Machine-learning estimates, not calculations

1. P63/mmc Ru(0001) on P3121 IrGe4(0001): estimated r²SCAN+rVV10 work per unit area to separate the interface into two free surfaces 3.51 J/m^2
2. P63/mmc MnSb (10-11)/Cmcm NbB (111) junction: estimated r²SCAN+rVV10 work per unit area to separate the interface into two free surfaces 2.84 J/m^2